Learned estimates of DFT results for possibly hypothetical materials (not simulated directly)

We ran ML-r2SCAN meta-GGA on Al11Ga3As3P3S12 in Pmm2 and found that its clamped-ion dielectric permittivity ε(∞) is 5.69.
We ran ML-HSE06 hybrid DFT on B5F3O15Rh6 in P63/m and found that its clamped-ion dielectric permittivity ε(∞) is 4.45.